Surrogate-model predictions

With ML-predicted r2SCAN+rVV10, we obtain for P63/mmc Dy(0001) on Fm-3m HfO2(110) (remark: this method failed a lab check: work of separation) a work of interfacial separation of 2.17 J m-2. With ML-predicted r2SCAN+rVV10, we obtain for Pd₂B(110) (Pnnm) on top of SrTiO₃(110) (Pm3̄m) (remark: this method failed a lab check: work of separation) a work of interfacial separation of 1 J m-2. Calculations on Bi(0001) (R3̄m) on top of Ag(111) (Fm3̄m) with ML-predicted r2SCAN+rVV10 yield a work of interfacial separation of 0.98 J m-2. Calculations on P63/mmc MnAs(10-10) on Fd-3m YNi2(100) with ML-predicted r2SCAN+rVV10 yield a work of interfacial separation of 2.55 J m-2.